Surrogate-model predictions

monoclinic ZrO2, Hf at a site normally held by Zr and Cu on the Zr sublattice on neighbouring sites
functional: surrogate HSE06
remark: shallow levels aren't counted
transition level above valence band (0/-1): 0.96 eV

cubic diamond (C), Cu_i defect with interstitial Ni as its nearest neighbour
functional: ML-estimated HSE06
binding energy (positive if they attract) (Cu_i(+1) + Ni_i(0) → Cu_i–Ni_i(+1)): 0.74 eV

bulk 2H-MoS2, boron atom occupying a molybdenum site paired with fluorine on the sulfur site
functional: ML-HSE06
charge-neutral pair binding energy: 1.69 eV

rutile SnO2, Ta substituting for Sn next to Te substituting for O
functional: estimated HSE06
remark: shallow levels aren't counted
charge transition level (+3/+1) below the conduction band minimum: 1.93 eV